# A fitted model's guesses for materials that may not exist (not simulated directly)

ML-r2SCAN predicts that Sn2Pd8Mg (Immm) has an ε″ (interband, 1.5 eV) of 25. ML-r2SCAN gives La2IrCu (P1) an ε″ (interband, 1.5 eV) of 22. ML-r2SCAN gives AlTaZr (Imma) an ε″ (interband, 1.5 eV) of 26. ML-r2SCAN predicts that Pt4Ni3Ga4Mg (I4/mcm) has an ε″ (interband, 1.5 eV) of 27.